Estimates, from a fitted model

# ML-estimated highest phonon frequency [cm⁻¹]; ML-estimated heat of formation [eV atom⁻¹]; ML-estimated polycrystalline shear modulus [gigapascals]
SeLiSb, 308 -0.69 17
Ba9N2Sn3, 276 -0.70 15
KCa2ClO6, 998 -1.83 25
NaTiC2O6 [C2/c], 1483 -2.13 33
BiMg2S4, 379 -1.05 24
Zr0.95Nb0.05B12, 1087 -0.24 200
HoTePb4Au2I15, 184 -0.58 7.2
SbMo, 257 -0.07 79